rhombohedral HgIn₄Sb₄Se (No. 160); ML-r2SCAN+rVV10; vibrational Helmholtz free energy at 600 K: -235 meV atom⁻¹